A fitted model's guesses for known or invented materials

With ML-r2SCAN, we obtain for Ag8Sb7PtS17 (R-3m) a ρλ figure of merit along the worst transport axis of 72 ×10⁻¹⁶ Ω m².
Calculations on SrCo2AsN (Cmcm) with ML-r2SCAN yield a ρλ figure of merit along the worst transport axis of 47.0 ×10⁻¹⁶ Ω m².
With ML-r2SCAN, we obtain for Mn4PdGa5 (P4/mmm) a ρλ figure of merit along the worst transport axis of 24.5 ×10⁻¹⁶ Ω m².
With ML-r2SCAN, we obtain for Y3In6Ga2Ge (Immm) a ρλ figure of merit along the worst transport axis of 23.0 ×10⁻¹⁶ Ω m².
Calculations on Cu3SnSeS3 (Cm) with ML-r2SCAN yield a ρλ figure of merit along the worst transport axis of 25.5 ×10⁻¹⁶ Ω m².
With ML-r2SCAN, we obtain for PdZr2Fe9 (P41212) a ρλ figure of merit along the worst transport axis of 23.2 ×10⁻¹⁶ Ω m².
With ML-r2SCAN, we obtain for MgSn2As2 (R-3m) a ρλ figure of merit along the worst transport axis of 42.9 ×10⁻¹⁶ Ω m².
With ML-r2SCAN, we obtain for LaPd6Al4 (P-6m2) a ρλ figure of merit along the worst transport axis of 18.5 ×10⁻¹⁶ Ω m².
With ML-r2SCAN, we obtain for CaMg4Sc3Ge8Ru8 (P4/nmm) a ρλ figure of merit along the worst transport axis of 88 ×10⁻¹⁶ Ω m².
With ML-r2SCAN, we obtain for Nb4Fe (I4/mmm) a ρλ figure of merit along the worst transport axis of 16.4 ×10⁻¹⁶ Ω m².
With ML-r2SCAN, we obtain for Y2NiGa (P4/mmm) a ρλ figure of merit along the worst transport axis of 19.0 ×10⁻¹⁶ Ω m².
Calculations on Sr2YCa9 (R-3m) with ML-r2SCAN yield a ρλ figure of merit along the worst transport axis of 36.6 ×10⁻¹⁶ Ω m².
Calculations on Ca2YNi4Au2 (C2/m) with ML-r2SCAN yield a ρλ figure of merit along the worst transport axis of 23.7 ×10⁻¹⁶ Ω m².
With ML-r2SCAN, we obtain for CaFe2Cu4P8 (P3m1) a ρλ figure of merit along the worst transport axis of 63 ×10⁻¹⁶ Ω m².
Calculations on MgCu5In2 (I4/mmm) with ML-r2SCAN yield a ρλ figure of merit along the worst transport axis of 10.5 ×10⁻¹⁶ Ω m².
Calculations on FePd2Cu (P4/mmm) with ML-r2SCAN yield a ρλ figure of merit along the worst transport axis of 17.3 ×10⁻¹⁶ Ω m².
Calculations on BaTi2Sb (I422) with ML-r2SCAN yield a ρλ figure of merit along the worst transport axis of 102 ×10⁻¹⁶ Ω m².
With ML-r2SCAN, we obtain for Zr4CoIr (P4/mcc) a ρλ figure of merit along the worst transport axis of 21.4 ×10⁻¹⁶ Ω m².
Calculations on Pr5Ga3FePd3 (Amm2) with ML-r2SCAN yield a ρλ figure of merit along the worst transport axis of 42.0 ×10⁻¹⁶ Ω m².
Calculations on In7Ga2SbRh2 (P-6m2) with ML-r2SCAN yield a ρλ figure of merit along the worst transport axis of 19.9 ×10⁻¹⁶ Ω m².
With ML-r2SCAN, we obtain for W2Mg5Ir (I4/mmm) a ρλ figure of merit along the worst transport axis of 29.8 ×10⁻¹⁶ Ω m².
With ML-r2SCAN, we obtain for SrPd3Ge2 (Imma) a ρλ figure of merit along the worst transport axis of 26.8 ×10⁻¹⁶ Ω m².
Calculations on Fe6Ge5 (C2/m) with ML-r2SCAN yield a ρλ figure of merit along the worst transport axis of 26.7 ×10⁻¹⁶ Ω m².
Calculations on TaWSi (Pnma) with ML-r2SCAN yield a ρλ figure of merit along the worst transport axis of 16.9 ×10⁻¹⁶ Ω m².